Estimates, from a fitted model

For each compound: ML-estimated elastic constant C12 [GPa]; ML-estimated θ_D [K]; ML-estimated linear expansion coefficient [10⁻⁶/K]; ML-estimated shear modulus [GPa]
ordered Cs₀.₅Rb₀.₅Cl 7.9 165 42.3 8.5
CaSn4O9 127 476 7.5 74
Ta₀.₉₇Nb₀.₀₃ 161 254 6.7 68
Ce₃Si 24.0 185 11.7 23.8
TbNi2B2N 150 460 9.1 89
Mn₆PdO₈ 111 444 10.6 52
As₀.₈₅P₀.₁₅ 25.6 243 15.9 24.2
AlFe₀.₁Co₀.₉ 105 617 11.1 108
CsBaF3 (Pm-3m) 23.1 226 23.8 16.8
AlAu 107 252 15.4 42.5
tetragonal Mo₅SiC₂ (I4/mcm) 201 507 7.2 131
ZrSi₀.₀₅₆₄C₀.₈₈₃₆ 100 681 7.2 158
Li2PtBr6 (Fm-3m) 14.9 150 38.4 9.0
Mn₂.₄₃Fe₀.₁₈₈Ce₀.₂₈₂Ca₀.₁₂Al₁.₉₈Si₃O₁₂ 110 709 5.8 96
Cs₃Ta₂InO₈ 35.6 238 17.9 23.9
Al1.31Fe1.69 (Fd-3m) 100 481 12.9 68